Machine-learning estimates, not calculations

formula  theory  remark  work of separation W_sep [J m⁻²]
AlP(110)/GdGaO3(100) interface  estimated r2SCAN+rVV10  -  2.1
Ta2B(101)/Sr2Ge(010) interface  estimated r2SCAN+rVV10  this method failed a lab check: work of separation  2.22